# Properties predicted by machine learning (not calculations)

When Y2In on ZnO(10-10) is calculated with ML-r2SCAN with HSE06 band edges (remark: this method failed a lab check), the n-type SBH is -0.19 eV.
We ran ML-r2SCAN with HSE06 band edges on YAs on an AlN (0001) substrate (remark: this method failed a lab check) and found that its n-type SBH is 2.53 eV.
We ran ML-r2SCAN with HSE06 band edges on LaSn3 on a c-BN (001) substrate (remark: this method failed a lab check) and found that its n-type SBH is 3.72 eV.
When MgB2 on a GaAs (110) substrate is calculated with ML-r2SCAN with HSE06 band edges (remark: this method failed a lab check), the n-type SBH is 0.55 eV.
We ran ML-r2SCAN with HSE06 band edges on ZrRuSi on a GaAs (100) substrate (remark: this method failed a lab check) and found that its n-type SBH is 0.56 eV.
When Ti3SiC2 on a ZnS (110) substrate is calculated with ML-r2SCAN with HSE06 band edges (remark: this method failed a lab check), the n-type SBH is 1.09 eV.
When TiNi on an α-Ga2O3 (0001) substrate is calculated with ML-r2SCAN with HSE06 band edges (remark: this method failed a lab check), the n-type SBH is 0.00 eV.
We ran ML-r2SCAN with HSE06 band edges on YAg on a ZnO (000-1) substrate (remark: this method failed a lab check) and found that its n-type SBH is -0.11 eV.